{"compound": "Bi(0001) on LiTaO3(11−20) (lithium niobate structure)", "method": "ML-r2SCAN+rVV10", "remark": "this method failed a lab check", "ideal work of separation (W_sep) [J m⁻²]": 0.35}
{"compound": "film of Os(0001) on MgTiO3(10−14) (ilmenite type)", "method": "ML-r2SCAN+rVV10", "remark": "this method failed a lab check", "ideal work of separation (W_sep) [J m⁻²]": 1.37}
{"compound": "film of Zr(0001) on CaO(001) (rock salt type)", "method": "ML-r2SCAN+rVV10", "remark": "this method failed a lab check", "ideal work of separation (W_sep) [J m⁻²]": 1.21}
{"compound": "film of Au(111) on CaWO4(001) (scheelite type)", "method": "ML-r2SCAN+rVV10", "remark": "this method failed a lab check", "ideal work of separation (W_sep) [J m⁻²]": 0.43}
{"compound": "Bi(0001) on YF3(001) (β-YF3 structure)", "method": "ML-r2SCAN+rVV10", "remark": "this method failed a lab check", "ideal work of separation (W_sep) [J m⁻²]": 0.30}
{"compound": "film of Tl(0001) on Ta-terminated Ta2AlC(0001) (211 MAX type)", "method": "ML-r2SCAN+rVV10", "remark": "this method failed a lab check", "ideal work of separation (W_sep) [J m⁻²]": 2.40}
{"compound": "film of Cr(110) on Zr-terminated CaZrO3(010) (orthorhombic perovskite type)", "method": "ML-r2SCAN+rVV10", "remark": "this method failed a lab check", "ideal work of separation (W_sep) [J m⁻²]": 1.92}
{"compound": "Ir(001) on B-ended HfB2(0001) (aluminium diboride structure)", "method": "ML-r2SCAN+rVV10", "remark": "this method failed a lab check", "ideal work of separation (W_sep) [J m⁻²]": 5.67}
{"compound": "Os(0001) on Na2O(110) (antifluorite structure)", "method": "ML-r2SCAN+rVV10", "remark": "this method failed a lab check", "ideal work of separation (W_sep) [J m⁻²]": 1.27}
{"compound": "film of Tl(0001) on TaSi2(11−21) (C40 type)", "method": "ML-r2SCAN+rVV10", "remark": "this method failed a lab check", "ideal work of separation (W_sep) [J m⁻²]": 1.39}
{"compound": "Ti(0001) on TiO2(001) (anatase structure)", "method": "ML-r2SCAN+rVV10", "remark": "this method failed a lab check", "ideal work of separation (W_sep) [J m⁻²]": 3.39}
{"compound": "film of Re(0001) on Ti-terminated CaTiO3(010) (orthorhombic perovskite type)", "method": "ML-r2SCAN+rVV10", "remark": "this method failed a lab check", "ideal work of separation (W_sep) [J m⁻²]": 1.82}
{"compound": "film of V(110) on PbF2(111) (fluorite type)", "method": "ML-r2SCAN+rVV10", "remark": "this method failed a lab check", "ideal work of separation (W_sep) [J m⁻²]": 1.86}
{"compound": "film of Cu3Au(111) on LiF(001) (rock salt type)", "method": "ML-r2SCAN+rVV10", "remark": "this method failed a lab check", "ideal work of separation (W_sep) [J m⁻²]": 0.37}
{"compound": "film of Be(0001) on Mg-terminated KMgF3(001) (cubic perovskite type)", "method": "ML-r2SCAN+rVV10", "remark": "this method failed a lab check", "ideal work of separation (W_sep) [J m⁻²]": 0.32}
{"compound": "TiN(001) on MgGa2O4(001) (spinel structure)", "method": "ML-r2SCAN+rVV10", "remark": "this method failed a lab check", "ideal work of separation (W_sep) [J m⁻²]": 1.25}
{"compound": "film of Tl(0001) on Ta2Si(112) (CuAl2 type)", "method": "ML-r2SCAN+rVV10", "remark": "this method failed a lab check", "ideal work of separation (W_sep) [J m⁻²]": 1.79}
{"compound": "film of Cu3Au(111) on NbO(110) (niobium monoxide type)", "method": "ML-r2SCAN+rVV10", "remark": "this method failed a lab check", "ideal work of separation (W_sep) [J m⁻²]": 2.61}
{"compound": "film of W(110) on Ta2O5(110) (B-type pentoxide type)", "method": "ML-r2SCAN+rVV10", "remark": "this method failed a lab check", "ideal work of separation (W_sep) [J m⁻²]": 1.66}
{"compound": "film of NiAl(110) on RuO2(100) (rutile type)", "method": "ML-r2SCAN+rVV10", "remark": "this method failed a lab check", "ideal work of separation (W_sep) [J m⁻²]": 2.95}
{"compound": "film of Bi(0001) on SrO(001) (rock salt type)", "method": "ML-r2SCAN+rVV10", "remark": "this method failed a lab check", "ideal work of separation (W_sep) [J m⁻²]": 0.36}
{"compound": "film of Pd(111) on Sr2TiO4(001) (K2NiF4 type)", "method": "ML-r2SCAN+rVV10", "remark": "this method failed a lab check", "ideal work of separation (W_sep) [J m⁻²]": 1.14}
{"compound": "film of Sn(100) on LaScO3(001) (orthorhombic perovskite type)", "method": "ML-r2SCAN+rVV10", "remark": "this method failed a lab check", "ideal work of separation (W_sep) [J m⁻²]": 0.82}
{"compound": "film of Sb(0001) on Al-terminated Ti2AlC(0001) (211 MAX type)", "method": "ML-r2SCAN+rVV10", "remark": "this method failed a lab check", "ideal work of separation (W_sep) [J m⁻²]": 0.81}